ML-r2SCAN+rVV10 predicts that 1L MoSe₂ in contact with PdTe₂ has a work of separation without relaxation of 0.3 J m⁻². ML-r2SCAN+rVV10 predicts that 1L SnSe₂ in contact with Td-MoTe₂ has a work of separation without relaxation of 0.3 J m⁻².